Estimates, from a fitted model

Columns: ML-estimated lattice constant c [ångströms]; ML-estimated Debye temperature [K]; ML-estimated highest phonon frequency [cm⁻¹]; ML-estimated bulk modulus [GPa]; ML-estimated thermal conductivity k [W/(m K)]
tetragonal BaAs (space group No. 109), 7.4 196 207 35.6 1.33
rhombohedral Sn2.8Pt1.2P2.65 (space group No. 166), 19.9 282 344 100 13.1
tetragonal PrFe4Pt8 (space group No. 139), 7.6 272 250 200 14.1
tetragonal Ti2.17Co5.83B2 (space group No. 127), 4.88 541 596 225 9.6
TiAlNi (space group P63/mmc), 5.1 449 365 142 10.5
tetragonal PNbCr2O8 (space group No. 136), 6.9 621 1044 141 4.24
AgBrF6 (space group R-3), 13.1 170 584 16.2 0.68
Pd5InSb (space group P4/mmm), 7.1 281 211 141 40.0